ML-r²SCAN+U shifted to the HSE06 gap gives K2CrTi4O12 (P21/c) a direct optical absorption coefficient α at λ = 589 nm of 0.0 per μm.

ML-r²SCAN shifted to the HSE06 gap gives W2O2S (P-3m1) a refractive index along the c axis at 589 nm of 3.47.

ML-r2SCAN predicts that Zn3Au3Ge2 (Pnma) has a 11 component of the elastic stiffness tensor in Voigt notation of 123 GPa.

ML-r2SCAN gives Ce7Ni3 (P63mc) a phonon free energy Fph(100 K) of 5.4 meV atom⁻¹.

ML-HSE06 gives C8H4CuN4PtS4 (P42/mmc) an estimated minimum vertical gap between the valence and conduction bands of 1.67 eV.

ML-r²SCAN+rVV10 predicts that C14H18Br2I2P2 (P-1) has a mean sound speed of 1.54 km s⁻¹.

ML-r2SCAN predicts that K8Sc3Ti4SbSe (R-3m) has a daylight transmittance of a 10 nm film of 48.1 %.

ML-r2SCAN gives CaPd6Ge4 (P-6m2) a DOS(EF) of 0.339 per eV per atom.

ML-r²SCAN+rVV10 with HSE06 band edges predicts that a Ta2C (0001) contact on Se (10-10) (remark: this method failed a lab check) has a p-type SBH of 0.43 eV.

ML-r²SCAN+rVV10 predicts that Sr2SnPo3Cl2 (Pnma) (300 K) has a heat-capacity-weighted anharmonic linewidth-to-frequency ratio in percent of 4.19.

ML-r²SCAN+rVV10 predicts that ZrBr2Cl2 (P2/c) has an energy difference between the first and second conduction bands of 0.01 eV.

ML-r2SCAN gives Ca2Al3Sn4Pd2RuRh (Pmn21) a DOS(EF) of 0.368 per eV per atom.

ML-r2SCAN gives Mg3Zn2Si3Os4Rh12 (P4mm) a vl of 5.66 km s⁻¹.

ML-r²SCAN+rVV10 gives ordered Y2Te0.5Se0.5Sb (P2/m) a 12 component of the elastic stiffness tensor in Voigt notation of 34 GPa.

ML-r²SCAN+rVV10 gives ZrSeF2 (P4/nmm) (300 K) an off-diagonal contribution to lattice thermal conductivity in percent of 4.6.

ML-r²SCAN with HSE06 band edges predicts that Sn-site Ga (Ga_Sn) in RbS2Sn3 (Cc) (in the growth limit that most favours this defect) (remark: further charges may be stable) has a defect formation energy of the 0 charge state for EF at the valence band edge of 0.75 eV.

ML-r2SCAN gives Ca3Y2MgSc6O3 (I-4) a minimum unscreened plasma frequency of 1.17 eV.

ML-r2SCAN gives Ga4Pt5Bi4 (R3m) a mean imaginary part of the interband dielectric function from 800 to 2500 nm of 46.8.

ML-r²SCAN+rVV10 gives a neutral Te monovacancy (V_Te) in FAsTeS (F-43m) a net moment change per monovacancy (ΔM_vac) of -0.007 μ_B.

ML-r²SCAN+U predicts that Sc2GaCrO6 (R3) has a 11 component of the elastic stiffness tensor in Voigt notation of 358 GPa.

ML-r2SCAN predicts that Ga5GeCu4 (C2/m) has a cohesive energy Ec including the spin-orbit interaction of 3.32 eV/atom.

ML-r2SCAN gives NaGa2Hf2N5 (P3m1) a bulk modulus B of 158 GPa.

ML-r2SCAN gives HfRu2IrB (P4/mmm) a net magnetization of 0.031 T.

ML-r2SCAN gives ZrVAl (Imma) a mean-field transition temperature TMF of 1004 K.

ML-r2SCAN gives Ca2Sc3Pt4 (P21/c) an energy of the lowest plasmon mode of 11.3 eV.

ML-HSE06 gives Mg on Cu's site in AgCuAl2Te4 (I-42m) (remark: further charges may be stable) an Ec − ε(1+/0) of 0.01 eV.

ML-r2SCAN predicts that Mg6PdTi2 (C2/m) has an ε″ (interband, 1.25 eV) of 38.6.

ML-r2SCAN gives Pd5Ag2Sb (I4/mmm) an absorption cross section per unit volume of a small sphere in water from 700 to 1350 nm of 4.13 μm²/μm³.

ML-r2SCAN predicts that TmMg10MnIn3 (Cm) has a universal anisotropy index A^U of 0.55.

ML-r²SCAN+rVV10 with HSE06 band edges gives a ScS (100) contact on RbTbS2 (0001) (remark: this method failed a lab check; 4f levels left out) a p-type SBH of 0.17 eV.

ML-r2SCAN gives V4Cr (P4/m) a product of resistivity and electron mean free path along the least favourable axis of 8.3 ×10⁻¹⁶ Ω m².

ML-r²SCAN+SOC predicts that S4H7Al3FN2O12P3 (P-1) has a spin splitting ΔEVB of 0.00 meV.